Estimates for ideal, clean interfaces

Calculations on the ZrN(100)/Os(0001) interface with surrogate r2SCAN+rVV10 yield a work of separation of 3.15 J/m².
Calculations on the NaCl(001)/NiAl(110) interface with surrogate r2SCAN+rVV10 (remark: this method failed a lab check: a work of adhesion's change between two substrates) yield a work of separation of 0.34 J/m².